Rough figures, taken from calculations and perturbed at random.

Approximate HSE06 | the Li–Be complex (Li$_{\mathrm{Ga}}$–Be$_{\mathrm{i}}$) in wurtzite GaN (remark: Li_Ga–Be_i(0) can rearrange into a lower defect; Li_Ga–Be_i(0) is lower with its parts further apart; Li_Ga–Be_i can rearrange into a lower defect) | pairing energy (neutral pair from neutral constituents, positive if bound) | about 8.3 eV
We consider F on O's site next to Sb on Sn's site in rutile SnO2 (P42/mnm), for which the approximate HSE06 pairing energy (neutral pair from neutral constituents, positive if bound) is about -0.89 eV.
In the case of F on O's site next to Mg on Ga's site in beta-Ga2O3 (C2/m), the pairing energy (neutral pair from neutral constituents, positive if bound) from approximate HSE06 is 4.17 eV.
Going by approximate HSE06, the pairing energy (neutral pair from neutral constituents, positive if bound) for the Lu–Sc complex (Lu$_{\mathrm{Hf}}$–Sc$_{\mathrm{Hf}}$) in m-HfO$_2$ should be 0.43 eV.
Approximate HSE06 predicts the pairing energy (neutral pair from neutral constituents, positive if bound) for the As–In complex (As$_{\mathrm{Si}}$–In$_{\mathrm{Si}}$) in diamond cubic Si to be about 1.80 eV.
Going by approximate HSE06, the pairing energy (neutral pair from neutral constituents, positive if bound) for the Al–Ti complex (Al$_{\mathrm{Si}}$–Ti$_{\mathrm{Si}}$) in β-Si$_3$N$_4$ should be 0.17 eV.
Note on the W–vacancy complex (W$_{\mathrm{Hf}}$–V$_{\mathrm{O}}$) in monoclinic HfO$_2$: pairing energy (neutral pair from neutral constituents, positive if bound) with approximate HSE06 is about 1.49 eV.
The approximate HSE06 pairing energy (neutral pair from neutral constituents, positive if bound) for the Al–Ga complex (Al$_{\mathrm{Ti}}$–Ga$_{\mathrm{Ti}}$) in rutile TiO$_2$ (P4$_2$/mnm) (remark: sensitive to the host's soft mode) is about -0.09 eV.
In the case of the P–S complex (P$_{\mathrm{Si}}$–S$_{\mathrm{C}}$) in 4H-SiC, the pairing energy (neutral pair from neutral constituents, positive if bound) from approximate HSE06 is about 1.58 eV.
According to approximate HSE06, the pairing energy (neutral pair from neutral constituents, positive if bound) for the C–N complex (C$_{\mathrm{Si}}$–N$_{\mathrm{i}}$) in c-Si equals 0.3 eV.
When the F–N complex (F$_{\mathrm{O}}$–N$_{\mathrm{O}}$) in β-Ga$_2$O$_3$ (C2/m) is treated with approximate HSE06, the pairing energy (neutral pair from neutral constituents, positive if bound) is about 2.25 eV.
Within the approximate HSE06 approximation, the pairing energy (neutral pair from neutral constituents, positive if bound) for Ca on Y's site next to F on O's site in cubic Y2O3 (Ia-3) takes the value 5.33 eV.
Result for the Al–Sn complex (Al$_{\mathrm{C}}$–Sn$_{\mathrm{C}}$) in cubic diamond (C), approximate HSE06 level, pairing energy (neutral pair from neutral constituents, positive if bound): about 0.70 eV.
Note on the Al–Mg complex (Al$_{\mathrm{Hf}}$–Mg$_{\mathrm{Hf}}$) in ordered Hf$_{0.5}$Zr$_{0.5}$O$_2$ (Pc, an ordered alloy) (remark: the host may rearrange around Al_Hf–Mg_Hf(0); the host may rearrange around Mg_Hf(0)): pairing energy (neutral pair from neutral constituents, positive if bound) with approximate HSE06 is about 1.52 eV.
Entry for the Mg–Sc complex (Mg$_{\mathrm{Ga}}$–Sc$_{\mathrm{Ga}}$) in wurtzite GaN: approximate HSE06 pairing energy (neutral pair from neutral constituents, positive if bound) = about -0.15 eV.
